Estimated by a model fitted to DFT

Within ML-predicted r²SCAN+rVV10, Ti5Si3(10-10) on Pd3S(001) is found to have an interfacial work of separation of 4.52 J m-2.
Within ML-predicted r²SCAN+rVV10, Pm-3m TaIr3(100) on P6/mmm SrPd5(0001) is found to have an interfacial work of separation of 5.49 J m-2.
Within ML-predicted r²SCAN+rVV10, Cmcm LaRh(010) on Pnma LaScO3(100) (remark: this method failed a lab check: work of separation) is found to have an interfacial work of separation of 1.06 J m-2.
Be(0001)/Y-terminated YB2(0001) (aluminium diboride type) was studied in ML-predicted r²SCAN+rVV10 (remark: this method has passed no lab check, and failed one on pairs that react), where its interfacial work of separation equals 2.78 J m-2.
Fm-3m Ir(100) on Cmcm Pd3S(001) was studied in ML-predicted r²SCAN+rVV10, where its interfacial work of separation equals 3.56 J m-2.
Within ML-predicted r²SCAN+rVV10, P-3m1 HfTe2(0001) on F-43m BAs(110) (remark: this method failed a lab check: work of separation) is found to have an interfacial work of separation of 0.33 J m-2.
Within ML-predicted r²SCAN+rVV10, Be(0001) on PtS(110) (remark: this method failed a lab check: work of separation) is found to have an interfacial work of separation of 2.15 J m-2.
Within ML-predicted r²SCAN+rVV10, Pb(001)/GeO2(110) (rutile structure) (remark: this method failed a lab check: a work of adhesion's change between two substrates) is found to have an interfacial work of separation of 0.69 J m-2.
Within ML-predicted r²SCAN+rVV10, Im-3m Fe(111) on Fm-3m CaS(100) (remark: this method failed a lab check: work of separation) is found to have an interfacial work of separation of 0.83 J m-2.
Cmcm YSi(111) on R-3m Ba3As2O8(01-15) was studied in ML-predicted r²SCAN+rVV10 (remark: this method failed a lab check: work of separation), where its interfacial work of separation equals 1.16 J m-2.
PbI2(0001) on SrSb2O6(11-20) was studied in ML-predicted r²SCAN+rVV10, where its interfacial work of separation equals 0.34 J m-2.
Zn(0001)/YVO4(110) (zircon type) was studied in ML-predicted r²SCAN+rVV10 (remark: this method failed a lab check: a work of adhesion's change between two substrates), where its interfacial work of separation equals 0.43 J m-2.
TbMg(110) on SiS2(010) was studied in ML-predicted r²SCAN+rVV10 (remark: this method failed a lab check: work of separation), where its interfacial work of separation equals 1.45 J m-2.
Within ML-predicted r²SCAN+rVV10, Al(110) on ScPt3(111) is found to have an interfacial work of separation of 3.44 J m-2.
Zn(10-10) on BeO(0001)A was studied in ML-predicted r²SCAN+rVV10 (remark: this method failed a lab check: work of separation), where its interfacial work of separation equals 0.91 J m-2.
Within ML-predicted r²SCAN+rVV10, RuAl(100) on NdSe(100) is found to have an interfacial work of separation of 3.46 J m-2.